Surrogate-model predictions

surrogate HSE06 predicts that Ba on Hf's site next to interstitial Hf in monoclinic HfO2 in P21/c has a complex binding energy with E_F at the conduction band's bottom of 0.14 eV.
surrogate HSE06 gives the Sr_Si substitutional defect and Al at a site normally held by Si on neighbouring sites in 4H-SiC a Fermi-level-dependent binding energy at the valence band's top of 0.67 eV.
ML-estimated HSE06 gives W on Hf's site next to interstitial Mn in HfZrO4 in Pc (an ordered alloy) a binding energy of the pair in charge state +2 of 0.66 eV.
ML-HSE06 gives Fe substituting for In next to a Sn atom occupying a Ga site in crystalline InGaZnO4, with Ga and Zn ordered in rows a binding energy of the 0 complex of 0.38 eV.